Estimates, from a fitted model

# ML-estimated formation enthalpy [eV/at.]; ML-estimated bulk modulus [GPa]
WF3 is -2.32 30.0
SrNiIr is -0.23 114
Ba2Gd3Mn4Sb3P4 is -1.07 53
TlLiS is -0.84 20.8
Yb2MnC is -0.32 67
ErSeI is -1.89 24.1
OSn$_2$ is -0.84 44.2
MnRh$_2$In is -0.50 167